Approximate values: calculated results with some random noise added.

Next is Ga-vacancy-assisted migration of Ga-site Sc in β-gallium oxide (C2/m, q=-3) (remark: r2SCAN's barrier changed by -0.47 eV from the smaller supercell to the larger, so it may not be converged in the cell's size), where approximate DFT-r2SCAN puts the energy at the top of the highest solute-atom jump at 1.75 eV.
The table lists the approximate DFT-HSE06 charge-state transition level (2+/0) under the CBM for the Hᵢ-Cl_O complex in monoclinic gallium oxide as about 0.40 eV.
Applied to AlAs0.1875P0.8125/Al0.1875Ga0.8125P on GaP(001), approximate HSE06 + spin-orbit coupling gives the valence band discontinuity ΔEv (positive if higher in AlAs₀.₁₈₇₅P₀.₈₁₂₅) as about -0.1 eV.
The approximate DFT-HSE06 value of the binding energy Eb for Fermi level at the host's own trapped hole's level (isolated defects minus complex) for the v_In-Ti_In complex in bixbyite indium oxide (remark: the host may rearrange around Ti_In–v_In(+2); v_In(+2) can rearrange into a lower defect; the host may rearrange around v_In(+2)) is about -0.43 eV.
As for the Hᵢ-Ti_Hf complex in hafnon (hafnium silicate), the binding energy Eb for neutral defects (isolated defects minus complex) with approximate DFT-HSE06 comes out at 3.06 eV.
For the strongest segregation energy for Mo with Ti in solid solution (550 K), the approximate DFT-r2SCAN value is about -0.03 eV.
In this work, the binding energy Eb for neutral defects (isolated defects minus complex) for the v_O-Ga_Mg complex in MgO (magnesium oxide) at the approximate DFT-HSE06 level is 1.38 eV.
System: Na as an interstitial at the interface of Si0.5Ge0.5 on Si(111) (1.95×10¹⁴ per cm²) (remark: the alloy is an ordered stand-in); functional: approximate DFT-HSE06; interface segregation energy E_seg with respect to bulk Si: -0.19 eV.
Our approximate r2SCAN+rVV10 with HSE06 band edges estimate of the conduction band discontinuity ΔEc (positive if higher in CaMg₂As₂) for the trigonal CaMg₂As₂(101̄1)/tetragonal bismuth oxytelluride (103) interface is about 1.86 eV.
If you need the GB segregation energy E_seg per defect for the Ru (314̄0) grain boundary (structure 2) with C at interstitial site 1, approximate DFT-r2SCAN gives -1.32 eV.
Using approximate DFT-r2SCAN, we find that the diffusion activation energy for W migration by the vacancy mechanism in Au (Fm-3m, fcc, on Au's site, paired with a vacancy of Au) is about 2.11 eV.
Approximate DFT-r2SCAN predicts the interfacial segregation energy relative to bulk Si₀.₂₅Ge₀.₇₅ for Na in an interfacial interstitial site of the Ge-on-Si₀.₂₅Ge₀.₇₅(001) heterostructure (1.59 x 10^14 cm^-2) (remark: the alloy is an ordered stand-in) to be 0.1 eV.
This section concerns the Ta_Zr-Mg_Zr complex in monoclinic zirconia (P2₁/c), whose binding energy Eb for neutral defects (isolated defects minus complex) in approximate DFT-HSE06 is about 3.49 eV.
The short answer is that the approximate DFT-r2SCAN ΔE vs. main interface site (Ge site, Ge interior) for the Ge/Si(001) heterojunction with B on an interfacial Ge or Si site (1.69 x 10^14 cm^-2) is -0.1 eV.
Within the approximate DFT-HSE06 approximation, the energy at the top of the highest solute-atom jump for Ge migration by the vacancy mechanism in La2O3 (P-3m1, hexagonal, on La's site, paired with a vacancy of La, charge -2) (remark: The lowest form's or the saddle's largest moves, in the smaller cell and then in HSE06, add up to over 0.8 Å, so HSE06's value is less sure) takes the value 1.56 eV.
Going by approximate r2SCAN+rVV10, the work of separation (WoS) for P63/mmc Ho(0001) on C2/c Ta6S(10-1) should be about 2.8 J m-2.
Based on approximate DFT-HSE06, the binding energy Eb for neutral defects (isolated defects minus complex) for the Hᵢ-N_C complex in 4H-silicon carbide is estimated at 2.91 eV.
In the approximate DFT-HSE06 description of the v_O-v_Ge complex in argutite (germanium dioxide) (remark: v_Ge–v_O can rearrange into a lower defect; v_Ge(0) can rearrange into a lower defect; the host may rearrange around v_Ge(0); v_Ge can rearrange into a lower defect), the binding energy Eb for neutral defects (isolated defects minus complex) is 5.01 eV.
